compound, symmetry, case, functional, result
Pt31WS32, Imm2, (010) surface, ML-RPBE, ΔE_C (RPBE) 3.33 eV
Hf3Te3Se2S (11-20), "P3m1, no. 156", -, ML-RPBE, ΔE_N (RPBE) 0.46 eV
Sn2CoSc6 (21-30), "P-62m, no. 189", -, ML-r2SCAN, adsorption energy E_ads of H at the r2SCAN level -1.27 eV
Co2NiLa2 (20-1), "C2/m, no. 12", -, ML-RPBE, ΔE_H (RPBE) -0.55 eV
La4Si3 (321), "I-43d, no. 220", -, ML-RPBE, ΔE_N (RPBE) -1.77 eV
RuPtAl, P63/mmc, (10-10) surface, ML-RPBE, ΔE_H (RPBE) -0.45 eV
Rh3MnSr2As4 (112), "P-4m2, no. 115", -, ML-r2SCAN, adsorption energy E_ads of H at the r2SCAN level -0.35 eV
SnOsS (010), "Cmmm, no. 65", -, ML-RPBE, ΔE_H (RPBE) -0.17 eV